Surrogate-model predictions

With estimated r2SCAN+rVV10, we obtain for the LaInO3(100)–TiN(001) interface (remark: this method failed a lab check: a work of adhesion's change between two substrates) a work of separation of 1.9 J/m².
With estimated r2SCAN+rVV10, we obtain for hexagonal Tc(10-11) covered by orthorhombic PtGe2(010) a work of separation of 3.6 J/m².
Calculations on cubic HfW2(111) covered by fcc Ag(100) with estimated r2SCAN+rVV10 yield a work of separation of 3.2 J/m².
With estimated r2SCAN+rVV10, we obtain for cubic GaP(110) covered by tetragonal Ba2Nb5O9(001) (remark: this method failed a lab check: work of separation) a work of separation of 0.9 J/m².
Calculations on trigonal Hf2N2S(0001) covered by rhombohedral PdCoO2(01-12) with estimated r2SCAN+rVV10 (remark: this method failed a lab check: work of separation) yield a work of separation of 1.9 J/m².
With estimated r2SCAN+rVV10, we obtain for P42/mnm V8N(100) on R-3m SnSb2Te4(0001) (remark: this method failed a lab check: work of separation) a work of separation of 2.5 J/m².
With estimated r2SCAN+rVV10, we obtain for InSe(0001) [P-6m2] covered by monoclinic HfSe3(001) a work of separation of 0.2 J/m².
Calculations on the PtCoO2(11−20)–Zr(0001) interface with estimated r2SCAN+rVV10 (remark: this method has passed no lab check, and failed one on pairs that react) yield a work of separation of 5 J/m².
Calculations on rhombohedral MoS2(0001) covered by fcc Ag(100) with estimated r2SCAN+rVV10 (remark: this method failed a lab check: work of separation) yield a work of separation of 0.8 J/m².
With estimated r2SCAN+rVV10, we obtain for fcc Th(111) covered by bcc Na(110) a work of separation of 0.8 J/m².
Calculations on I4/mcm Fe2B(101) on P63/mcm Zr5Al3C(10-10) with estimated r2SCAN+rVV10 yield a work of separation of 3.5 J/m².
Calculations on I-42d AgGaSe2(101) on F-43m InAs(110) with estimated r2SCAN+rVV10 yield a work of separation of 0.6 J/m².